Machine-learning estimates, not calculations

When Zn occupying one Zr site as a nearest neighbour of Ta occupying one Zr site in baddeleyite (ZrO2) is calculated with surrogate HSE06 (remark: shallow levels aren't counted), the transition level below conduction band (0/-1) is 4.18 eV.

When As on Hf's site next to Y on Hf's site in monoclinic HfO2 is calculated with ML-predicted HSE06 (remark: shallow levels aren't counted), the depth of the +1/0 level below the CBM is 5.19 eV.

We ran surrogate HSE06 on the As_S-Ge_Mo complex in 2H-MoS2 (remark: shallow levels aren't counted) and found that its energy of the 0/-1 transition below the conduction band bottom is 1.25 eV.

When the P-on-N substitution and substitutional La on the B site side by side in BN (space group F-43m) is calculated with estimated HSE06 (remark: shallow levels aren't counted), the distance of the +2/+1 level below the conduction band is 4.59 eV.

When Cu on the Ga sublattice in the first coordination shell of the N-on-O substitution in β-Ga2O3 is calculated with estimated HSE06 (remark: shallow levels aren't counted), the -2/-3 level below the conduction band minimum is 0.43 eV.

When substitutional B on the Al site and Ca occupying one Al site on neighbouring sites in α-Al2O3 is calculated with estimated HSE06 (remark: shallow levels aren't counted), the CBM-referenced depth of ε(+1/0) is 7.23 eV.